Machine-learning estimates, not calculations

Crystal, Space group, Case, Method, Remark, Result
Si2N2O, Cmc21, "nearest-neighbor pair of an extra, interstitial sodium atom and fluorine substituting for nitrogen", ML-estimated HSE06, shallow levels aren't counted, (+1/-1) level measured from the valence band maximum 4.03 eV
wurtzite GaN, -, Y-on-Ga substitution and one Mn atom in place of a host Ga atom side by side, estimated HSE06, shallow levels aren't counted, +1/0 ionization level above the VBM 0.88 eV